According to ML-r2SCAN+rVV10, Sr4Bi4TeSe4S3 in R3m has a pressure derivative of the band gap of -17 meV/GPa.
According to ML-r2SCAN, SrZnO2 in Cmmm has a pressure derivative of the band gap of 26 meV/GPa.
At the ML-r2SCAN+rVV10 level, C32H20W2N2O8 in C2/m shows a pressure derivative of the band gap of -33 meV/GPa.
At the ML-r2SCAN level, NiHf2Se4 in Cm shows a pressure derivative of the band gap of -27 meV/GPa.